Within ML-HSE06, a Ba vacancy defect (Vac_{Ba}) in low-temperature 2H-MnBaO₃ (remark: further charges may be stable) is found to have a transition level above valence band (0/-1) of 0.81 eV.
Within ML-DD-RSH-CAM, substitutional Tm on the Ti site (Tm_{Ti}) in TiGa₄O₈ (C2/m, no. 12) (remark: further charges may be stable; 4f levels left out) is found to have a transition level above valence band (0/-1) of 2.15 eV.
Within ML-r2SCAN+rVV10 with HSE06 band edges, substitutional As on the S site (As_{S}) in NbS₄ (C2/c, no. 15) (remark: further charges may be stable) is found to have a transition level above valence band (0/-1) of 0.70 eV.
Within ML-r2SCAN+rVV10 with HSE06 band edges, Li on Cs's site in Cs7TaP4 (Pmn21) (remark: further charges may be stable) is found to have a transition level above valence band (0/-1) of 1.58 eV.
Substitutional Ge on the Ti site (Ge_{Ti}) in TiPbRa₂O₆ (P6₃/mmc, no. 194) was studied in ML-HSE06 (remark: further charges may be stable), where its transition level above valence band (0/-1) equals 2.74 eV.
Interstitial H in CuVO3 (R-3) was studied in ML-r2SCAN with HSE06 band edges (remark: further charges may be stable), where its transition level above valence band (0/-1) equals 1.37 eV.
Within ML-DD-RSH-CAM, a Fe-on-O antisite defect (Fe_{O}) in Cr₂Fe₂O₉ (P1̄, no. 2) (remark: further charges may be stable) is found to have a transition level above valence band (0/-1) of 3.87 eV.
Substitutional C on the N site (C_{N}) in Ba₂Si₅N₈ (Pmn2₁, no. 31) was studied in ML-r2SCAN with HSE06 band edges (remark: further charges may be stable), where its transition level above valence band (0/-1) equals 1.53 eV.
Within ML-r2SCAN with HSE06 band edges, interstitial F in K2NaScF6 (Fm-3m) (remark: further charges may be stable) is found to have a transition level above valence band (0/-1) of 2.76 eV.
A Tl vacancy defect (Vac_{Tl}) in TlICl₆ (P2₁, no. 4) was studied in ML-r2SCAN+rVV10 with HSE06 band edges (remark: further charges may be stable), where its transition level above valence band (0/-1) equals 1.00 eV.
A C vacancy defect (Vac_{C}) in NaCa₂C₃H (P4/mbm, no. 127) was studied in ML-HSE06 (remark: further charges may be stable), where its transition level above valence band (0/-1) equals 1.78 eV.
Substitutional vanadium on the Se site in BiIn₇TlSe₄S₇ (P4/nnc, no. 126) was studied in ML-HSE06 (remark: further charges may be stable), where its transition level above valence band (0/-1) equals 1.40 eV.
Within ML-r2SCAN with HSE06 band edges, interstitial N in InAl7N8 (Cm) (remark: further charges may be stable) is found to have a transition level above valence band (0/-1) of 2.73 eV.
Within ML-HSE06, a native F interstitial (Fᵢ) in SrBaSF₂ (I4mm, no. 107) (remark: further charges may be stable) is found to have a transition level above valence band (0/-1) of 0.91 eV.
Substitutional Li on the Na site (Li_{Na}) in Ag₂CuNa₂KAs₂ (C2/m, no. 12) was studied in ML-HSE06 (remark: further charges may be stable), where its transition level above valence band (0/-1) equals 1.06 eV.
An In vacancy defect (Vac_{In}) in In₂Mg₂SeS₄ (P3̄m1, no. 164) was studied in ML-r2SCAN+rVV10 with HSE06 band edges (remark: further charges may be stable), where its transition level above valence band (0/-1) equals 0.40 eV.